Estimates, from a fitted model

For each compound: ML-estimated band gap [eV]; ML-estimated enthalpy of formation ΔH_f [eV/atom]; ML-estimated thermal conductivity [W/mK]; ML-estimated bulk modulus [GPa]
In<sub>2</sub>Bi<sub>4</sub>Pd<sub>4</sub>Se<sub>13</sub>: 0.67, -0.40, 0.82, 44
Sr<sub>2</sub>ZnSe<sub>3</sub> (space group Pnma): 2.78, -1.80, 1.29, 47
Lu<sub>2.7</sub>Sc<sub>1.3</sub>S<sub>6</sub>: 2.35, -2.26, 2.17, 71
Pt<sub>0.92</sub>Be<sub>0.08</sub>O<sub>2</sub>: 1.51, -0.69, 29.6, 230
KAlTe2: 2.66, -0.96, 1.21, 20
Rb<sub>3</sub>Co<sub>2</sub>As<sub>3</sub>Se<sub>8</sub>: 1.27, -0.63, 0.86, 19
N<sub>0.15</sub>O<sub>1.85</sub>: 3.31, 0.13, 1.58, 10
Se<sub>3</sub>SbAgPb: 0.76, -0.31, 0.353, 40
GdCrS3: 1.08, -1.61, 1.91, 100
MnSe<sub>2</sub>S<sub>5</sub>: 1.94, -0.23, 2.38, 17
CaCr<sub>2</sub>S<sub>4</sub>: 1.38, -1.31, 2.93, 80
Ge<sub>2</sub>Si: 1.01, -0.04, 50, 80
HfTe<sub>1.6</sub>O<sub>0.4</sub>: 0.55, -1.44, 2.00, 36
Lu<sub>0.06</sub>Tb<sub>0.94</sub>VO<sub>4</sub>: 3.61, -3.19, 7.5, 130
ZnLa<sub>2</sub>Te<sub>5</sub>O<sub>14</sub>: 3.85, -1.88, 1.07, 49
KAlTe<sub>2</sub>O<sub>6</sub>: 4.29, -1.91, 1.75, 43
LiCu<sub>3</sub>CrSe<sub>4</sub> (space group P-43m): 1.19, -0.54, 1.87, 43
ZnCr<sub>0.7</sub>Fe<sub>1.3</sub>O<sub>4</sub> (space group Fd-3m): 1.85, -1.95, 6.5, 180
KGd<sub>3</sub>F<sub>10</sub>: 8.70, -4.21, 2.29, 78
Ca<sub>2</sub>CdGe<sub>2</sub>O<sub>7</sub>: 4.59, -2.42, 2.45, 90
Bi<sub>0.9</sub>In<sub>1.1</sub>Se<sub>3</sub> (space group R-3m): 0.81, -0.45, 0.61, 41
YTaCu2O6 (space group P21/c): 2.28, -2.43, 2.56, 130
Ba<sub>0.4</sub>Ca<sub>0.6</sub>Tb<sub>2</sub>O<sub>4</sub>: 4.96, -3.66, 1.66, 120
Ce<sub>4</sub>Fe(SbTe<sub>5</sub>)<sub>2</sub>: 0.35, -1.06, 0.66, 44
Cs3Sb2Br3.23I5.77: 2.12, -1.09, 0.278, 13
Hf0.98Ti0.02GeO4: 5.32, -2.92, 5.9, 240
SiS<sub>1.5</sub>Se<sub>0.5</sub>: 2.98, -0.79, 4.70, 14
Rb<sub>2</sub>Si<sub>2</sub>Pb<sub>2</sub>O<sub>7</sub>: 4.22, -2.33, 1.38, 41
Tl<sub>2</sub>In<sub>8</sub>NiS<sub>16</sub>: 1.77, -0.64, 0.92, 45
Si<sub>0.85</sub>Ge<sub>0.15</sub>SbTe<sub>3</sub>: 0.60, -0.15, 0.64, 31
Rb<sub>3</sub>Ta<sub>2</sub>PSe<sub>11</sub>: 1.63, -0.84, 0.62, 17
TbISe: 2.78, -1.92, 1.66, 24